compound  symmetry  method  remark  result
TiSi<sub>2</sub> (010) [Cmcm]/Ba<sub>4</sub>Sb<sub>2</sub>O (001)  -  ML-r²SCAN+rVV10 with HSE06 band edges  this method failed a lab check  Schottky barrier to the conduction band 0.21 eV
Ni<sub>3</sub>Mg in contact with Al<sub>2</sub>O<sub>3</sub>  -  ML-r2SCAN  a learned potential made the glass; this method failed a lab check  effective work function 3.76 eV
half-Heusler DyNiSb  -  ML-r2SCAN  without LO-TO splitting  highest phonon wavenumber at q = 0 (without LO–TO splitting) 175 cm⁻¹
ZnNbO3F  P2_1/m  ML-r²SCAN+U  -  predicted energy gap 4.20 eV